Neural-network predictions for real and hypothetical materials (not simulated directly).

CoVSbO₆ (P4₂nm), absolute temperature 300 K by ML-r²SCAN+U => median lifetime (heat carriers) 11.7 ps
BaCaZnSb₂ (Cmc2₁), absolute temperature 300 K by ML-r²SCAN+rVV10 => median lifetime (heat carriers) 10.4 ps
La₂AuBSe₅ (Pnma), absolute temperature 300 K by ML-r2SCAN => median lifetime (heat carriers) 6.4 ps
SnAs2Se3S3 (R3), at 300 K by ML-r²SCAN+rVV10 => median lifetime (heat carriers) 19.8 ps
Li₂BeGeSe₄ (Pc), absolute temperature 300 K by ML-r2SCAN => median lifetime (heat carriers) 43 ps
CrO₃ (P2₁/m), absolute temperature 300 K by ML-r²SCAN+rVV10 => median lifetime (heat carriers) 2.66 ps
SrPuS₃ (Pnma), absolute temperature 300 K by ML-r2SCAN => median lifetime (heat carriers) 10.4 ps
Mg₈Al₁₅OsO₃₂ (R3̄m), absolute temperature 300 K by ML-r2SCAN => median lifetime (heat carriers) 17.0 ps
Tm₂O₂(SiN₂) (P3̄m1), absolute temperature 300 K by ML-r2SCAN => median lifetime (heat carriers) 19.3 ps
Sr3OTe2 (Pnma), at 300 K by ML-r²SCAN+rVV10 => median lifetime (heat carriers) 9.5 ps
ScAsS₂O₂ (I4₁/a), absolute temperature 300 K by ML-r2SCAN => median lifetime (heat carriers) 5.3 ps
KLa₄NbAlGa₉O₁₅ (C2/c), absolute temperature 300 K by ML-r2SCAN => median lifetime (heat carriers) 6.9 ps
K4TiO4 (P-1), at 300 K by ML-r2SCAN => median lifetime (heat carriers) 3.48 ps
TlAlSe2 (Pna21), at 300 K by ML-r2SCAN => median lifetime (heat carriers) 2.07 ps
xenotime-type LaPO₄, absolute temperature 300 K by ML-r2SCAN => median lifetime (heat carriers) 13.6 ps
Rb₂HgS₂ (Immm), absolute temperature 300 K by ML-r2SCAN => median lifetime (heat carriers) 9.3 ps